# Approximate values from a learned model for known or invented materials (not simulated directly)

crystal  symmetry  system  functional  remark  result
stack of two TiTeSe4 monolayers  -  -  ML-r²SCAN+rVV10  this method failed a lab check  work of separation W_sep 0.293 J/m^2
C8H12N8O5  P-1  -  ML-r²SCAN+rVV10  -  conduction-band effective mass 7.8 m₀
Ir3V gate electrode on a-Al2O3  -  -  ML-DFT (r2SCAN)  a learned potential made the glass; this method failed a lab check  eWF 4.76 eV
Ibam SiS2(100) on P63mc CdS(10-10)  -  -  ML-r²SCAN+rVV10  this method failed a lab check  W_sep 0.19 J/m^2
Sn3Sc4O8  R-3m  (0001) surface  ML-DFT (r2SCAN)  -  work function 4.36 eV
MgO5Sr4  I4/m  Li dopant on a Mg site  ML-DD-RSH-CAM  further charges may be stable  (0/+) defect level above the top of the valence band 1.31 eV
Gd3K3PS16Ta3  Pbcn  -  ML-r²SCAN+rVV10  -  conduction-band effective mass 4.5 m₀
InxAl1−xAs (x = 0.5)/AlAs1−xSbx (x = 0.5) heterojunction, pseudomorphic on InAs(001)  -  -  ML-HSE06 with spin–orbit coupling  this method failed a lab check  conduction band step from In0.5Al0.5As to AlAs0.5Sb0.5 0.45 eV
AlPt2Te6  P-31m  -  ML-DFT (r2SCAN)  -  formation enthalpy -0.39 eV atom⁻¹
amorphous Si73Sc20Ti7 oxynitride with 12% N  -  -  ML-DFT (r2SCAN)  a learned potential made the glass  formation energy per atom (ΔE_f) -2.81 eV atom⁻¹
FeO7Si2Y  C2/m  -  ML-r²SCAN+U and HSE06  -  static dielectric constant 10.8
InxGa1−xAs (x = 0.6875)/InxAl1−xAs (x = 0.5625) heterojunction, pseudomorphic on InAs0.5P0.5(001)  -  -  ML-HSE06 with spin–orbit coupling  this method failed a lab check  conduction band step from In0.6875Ga0.3125As to In0.5625Al0.4375As 0.54 eV